| Crystal | Symmetry | Case | Method | Surface energy [J/m²] |
|---|---|---|---|---|
| Lu₈Y₄O(100) slab | P-4m2 | - | ML-r²SCAN | 1.08 |
| Y₃Sc₂InS₉(001) slab | Pnma | - | ML-r²SCAN | 0.72 |
| TiCrNi14 | P4/mmm | (102) surface | ML-r²SCAN | 2.45 |
| BaScCOCl₄(21-1) slab | P-1 | - | ML-r2SCAN+rVV10 | 0.25 |